ML estimates for real and hypothetical materials (not simulated directly).

## Al0.875Ga0.125As0.875P0.125/In0.25Al0.75As0.4375P0.5625 on GaAs(001)
ML-HSE06 + spin-orbit coupling results
remark: this method failed a lab check
electron barrier from the first layer into the second layer: -0.05 eV